Machine-learning estimates, not calculations

orthorhombic indium monosulfide (100)/cubic cadmium sulfide (110) interface by ML-r2SCAN+rVV10 -> separation work 0.59 J m⁻²
cubic LuRh2(110)/rhombohedral Ca2PI(0001) interface by ML-r2SCAN+rVV10 (remark: this method failed a lab check: work of separation) -> separation work 0.74 J m⁻²
P63/m Ti3Se4(10-10) on P-3m1 HfS2(0001) by ML-r2SCAN+rVV10 (remark: this method failed a lab check: work of separation) -> separation work 1.04 J m⁻²
cubic LaMg2(100)/hexagonal Ta5N6(0001) interface by ML-r2SCAN+rVV10 -> separation work 2.57 J m⁻²
hexagonal niobium diboride (11-20)/fcc rhodium(100) interface by ML-r2SCAN+rVV10 -> separation work 5.2 J m⁻²
tetragonal V8N(100)/tantalum nitride (11-20) (P-62m) interface by ML-r2SCAN+rVV10 -> separation work 5.4 J m⁻²
hexagonal dysprosium(0001)/tetragonal platinum(II) sulfide (100) interface by ML-r2SCAN+rVV10 (remark: this method failed a lab check: work of separation) -> separation work 3.96 J m⁻²
hexagonal zinc oxide (10-10)/monoclinic HgCdO2(100) interface by ML-r2SCAN+rVV10 -> separation work 0.94 J m⁻²